Learned estimates of DFT results for known or invented materials (not first-principles results)

Calculations on Ca9Sc3Ga2Sn2Au16 (R-3m) with ML-r²SCAN yield a plasma frequency ωp of 3.5 eV. Calculations on TmFe2Co3 (P6/mmm) with ML-r2SCAN, from the Fermi surface yield a directionally averaged Drude plasma energy of 4.4 eV. Calculations on Sc6As3P2S (C2/m) with ML-r²SCAN yield a plasma frequency ωp of 3.5 eV. With ML-r²SCAN, we obtain for TiVMo2 (Fm-3m) a plasma frequency ωp of 7.3 eV. With ML-r²SCAN, we obtain for YIr (Pm-3m) a plasma frequency ωp of 4.1 eV. With ML-r2SCAN+rVV10, we obtain for La13Y3Bi6Se17 (R3) a plasma frequency ωp of 1.7 eV. Calculations on Cr5Te8W3S (I-42m) with ML-r²SCAN yield a plasma frequency ωp of 1.0 eV. With ML-r²SCAN, we obtain for Sr4Ca15Mg2 (C2/c) a plasma frequency ωp of 2.2 eV. With ML-r²SCAN, we obtain for Ca2Au7Ga (P-4m2) a plasma frequency ωp of 4.8 eV. With ML-r²SCAN, we obtain for Y5Cu2Sn (I4/mcm) a plasma frequency ωp of 2.0 eV. With ML-r²SCAN, we obtain for YRu2Ga3 (Cmcm) a plasma frequency ωp of 3.7 eV. Calculations on LaPrMn2Si3C (Cmcm) with ML-r²SCAN yield a plasma frequency ωp of 1.7 eV. Calculations on BaPdAs (I4_1md) with ML-r2SCAN+rVV10 yield a plasma frequency ωp of 3.1 eV. With ML-r²SCAN, we obtain for Ca2YMg6 (P6/mmm) a plasma frequency ωp of 4.5 eV. Calculations on VAlB (Cmcm) with ML-r²SCAN yield a plasma frequency ωp of 4.0 eV. With ML-r²SCAN, we obtain for MgTa16V7Ru40 (P2/m) a plasma frequency ωp of 2.8 eV. Calculations on SrRhPdSi2 (I-4m2) with ML-r²SCAN yield a plasma frequency ωp of 4.5 eV. Calculations on Y2Ir4Ge3Sb (P-4m2) with ML-r²SCAN yield a plasma frequency ωp of 3.7 eV. With ML-r²SCAN, we obtain for Mg2Zr2Sc2PdRh (P4mm) a plasma frequency ωp of 3.1 eV. Calculations on Ti3Co8In (P3m1) with ML-r²SCAN yield a plasma frequency ωp of 2.5 eV. Calculations on NbB6Ru3W4C3 (Imm2) with ML-r²SCAN yield a plasma frequency ωp of 3.5 eV. With ML-r2SCAN+rVV10, we obtain for CaEu2SbBr3 (P4/mmm) a plasma frequency ωp of 0.5 eV. Calculations on CrFePd2 (I-4m2) with ML-r²SCAN yield a plasma frequency ωp of 4.3 eV. With ML-r²SCAN, we obtain for Ba3Hf14Cu21Pd2 (I4/mmm) a plasma frequency ωp of 2.5 eV.